Surrogate-model predictions

cubic C (carbon) [Fd-3m], fluorine in an interstitial position adjacent to germanium on a lattice site
functional: estimated HSE
binding energy (positive if they attract) (between neutral defects): 0.41 eV

orthorhombic HfO2 (hafnium dioxide) [Pca21], chromium in an interstitial position adjacent to substitutional carbon on the oxygen site
functional: ML-estimated HSE
remark: shallow levels aren't counted
transition level above valence band (-3/-4): 5.68 eV

monoclinic InGaZnO4 (indium gallium zinc oxide) [P2/m], substitutional sulfur on the oxygen site adjacent to substitutional arsenic on the zinc site, ordered alloy structure
functional: surrogate HSE
binding energy (positive if they attract) (Fermi level at the valence band's top): -2.51 eV

zinc-blende SiGe [F-43m], Sr on Ge's site next to interstitial O, an ordered alloy
functional: ML-predicted HSE
remark: shallow levels aren't counted
transition level above valence band (-1/-2): 1 eV

MgO [Fm-3m], Ge migration by the vacancy mechanism, rock-salt, on Mg's site, paired with a vacancy of Mg, charge 0
functional: ML-estimated r²SCAN
migration barrier: 2.56 eV

α-SnO [P4/nmm], Hf on Sn's site next to interstitial K
functional: ML-HSE
binding energy (positive if they attract) (Hf_Sn(0) + K_i(+1) → Hf_Sn–K_i(+1)): 0.08 eV

fluorite calcium difluoride, fluorine interstitial adjacent to substitutional carbon on the fluorine site
functional: ML-predicted HSE
binding energy (positive if they attract) (C_F(-2) + F_i(-1) → C_F–F_i(-3)): -0.55 eV

anatase titanium(IV) oxide, substitutional scandium on the titanium site adjacent to substitutional carbon on the oxygen site
functional: surrogate HSE
remark: shallow levels aren't counted
transition level above valence band (0/-3): 3.46 eV

β-Ga2O3 [C2/m], In on Ga's site next to W on Ga's site
functional: ML-predicted HSE
binding energy (positive if they attract) (In_Ga(0) + W_Ga(+1) → In_Ga–W_Ga(+1)): -0.02 eV

4H-SiC [P63mc], As on Si's site next to Sn on C's site
functional: ML-HSE
remark: shallow levels aren't counted
transition level above valence band (+2/+1): 0.18 eV

h-BN [P63/mmc], Al on B's site next to Sn on B's site
functional: ML-predicted HSE
binding energy (positive if they attract) (Al_B(0) + Sn_B(-1) → Al_B–Sn_B(-1)): 0.57 eV

wurtzite aluminium nitride, substitutional silicon on the nitrogen site adjacent to substitutional calcium on the aluminum site
functional: surrogate HSE
binding energy (positive if they attract) (Ca_Al(0) + Si_N(+2) → Ca_Al–Si_N(+2)): 2.85 eV